Values estimated by a neural network (not simulated directly).

With ML-r2SCAN+rVV10, we obtain for amorphous Te₁₆Hf₁₃.₇Ge₃.₇O₆₆.₇ (remark: a learned potential made the glass) a ρ of 6.55 g/cm^3.